Estimates from a network trained on simulations for possibly hypothetical materials

SiSbF₇ (P-1) was studied in ML-HSE06, where its electronic contribution to the dielectric constant equals 2.30.
AgBiSb2O7 (C2) was studied in ML-r²SCAN, where its electronic contribution to the dielectric constant equals 4.72.
CuZn4S4Br (P213) was studied in ML-r²SCAN, where its electronic contribution to the dielectric constant equals 5.65.
Within ML-r²SCAN, GaVSiO₅ (Pnma) is found to have an electronic contribution to the dielectric constant of 3.74.
Within ML-r²SCAN, Li6SrCa3P2N8 (P-3m1) is found to have a r2SCAN electronic dielectric constant of 4.66.
Within ML-r²SCAN, ordered K₀.₅Na₁.₅HfO₃ (P6₃/mcm) is found to have an electronic contribution to the dielectric constant of 3.20.
Within ML-r²SCAN, Cu₃(AsO₄)₂ (Pnnm) is found to have a r2SCAN electronic dielectric constant of 4.29.
Within ML-HSE06, Sr2VO3(TaO4) (P2) is found to have an electronic contribution to the dielectric constant of 3.42.
Cs₃Cd₂F₇ (I4/mmm) was studied in ML-r²SCAN, where its electronic contribution to the dielectric constant equals 2.42.
Within ML-r²SCAN, Rb₂CaCd₂Te₄ (C2/m) is found to have a r2SCAN electronic dielectric constant of 5.48.
Ga2Ti2O7 (P21/c) was studied in ML-HSE06, where its electronic contribution to the dielectric constant equals 3.59.
Sr₂LaCoO₅ (P4₂cm) was studied in ML-r2SCAN+U and HSE06, where its electronic contribution to the dielectric constant equals 4.39.
Ga₇As₃O₁₈ (Pm) was studied in ML-HSE06, where its electronic contribution to the dielectric constant equals 3.39.
Ba₃Sc₂Ge₄O₁₄ (C2) was studied in ML-HSE06, where its electronic contribution to the dielectric constant equals 3.26.
Within ML-PBEsol+U, Ba₃CaFe₂O₉ (P6₃/mmc) is found to have an electronic contribution to the dielectric constant of 6.33.
BaZr(PO₄)₂ (C2/m) was studied in ML-HSE06, where its electronic contribution to the dielectric constant equals 2.77.
Within ML-r2SCAN and r2SCAN+rVV10, ordered GaSb₀.₇₅As₀.₂₅ (P-43m) is found to have an electronic contribution to the dielectric constant of 15.0.
AgZn6InTe8 (P-42m) was studied in ML-r2SCAN and r2SCAN+rVV10, where its electronic contribution to the dielectric constant equals 8.2.
LiErW₂O₈ (P2/c) was studied in ML-r²SCAN, where its electronic contribution to the dielectric constant equals 4.14.
Within ML-HSE06, Ni₃ZnO₄ (Cmmm) is found to have an electronic contribution to the dielectric constant of 4.85.
Within ML-r²SCAN, Tl₃NbSe₄ (I-43m) is found to have a r2SCAN electronic dielectric constant of 7.53.
Within ML-HSE06, LuY₇O₁₂ (I2₁2₁2₁) is found to have an electronic contribution to the dielectric constant of 3.55.
NaPaN₂ (I4₁/amd) was studied in ML-r²SCAN, where its electronic contribution to the dielectric constant equals 6.57.
Within ML-r²SCAN, Ag2PbGeSe2S2 (Pmn21) is found to have a r2SCAN electronic dielectric constant of 8.7.
ordered Sr₀.₅Ca₀.₅Mg₅Sb₄ (P-1) was studied in ML-r2SCAN and r2SCAN+rVV10, where its electronic contribution to the dielectric constant equals 10.2.
GeVO(PO₄) (P-1) was studied in ML-HSE06, where its electronic contribution to the dielectric constant equals 3.65.
Ni₂ScNbO₆ (P422) was studied in ML-HSE06, where its electronic contribution to the dielectric constant equals 4.57.
Y₁₁AgSb₃TcO₂₈ (P1) was studied in ML-r²SCAN, where its r2SCAN electronic dielectric constant equals 4.64.
Within ML-r²SCAN, AgAsS3 (C2/m) is found to have a r2SCAN electronic dielectric constant of 7.71.
Within ML-HSE06, LaTiClF6 (P21/m) is found to have an electronic contribution to the dielectric constant of 2.73.
Within ML-HSE06, RaCl₂ (Pnma) is found to have an electronic contribution to the dielectric constant of 3.02.
Within ML-r²SCAN, double perovskite Ba₂TmNbO₆ is found to have a r2SCAN electronic dielectric constant of 4.46.